YPt5 (P6/mmm) by ML-r2SCAN meta-GGA => plasma frequency 5.30 eV